Surrogate-model predictions for known or invented materials (not calculations).

* MgMnRuGe2 [I-4m2]: ML-DFT (r2SCAN) d(log moment)/d(log volume) 0.76
* Cu2SnTi3S8 [Cmmm]: ML-DFT (r2SCAN) d(log moment)/d(log volume) 2.72
* CeRh5S8 [P-31m]: ML-DFT (r2SCAN) d(log moment)/d(log volume) 0.95
* La2Al3IrP4 [P-4m2]: ML-DFT (r2SCAN) d(log moment)/d(log volume) 2.04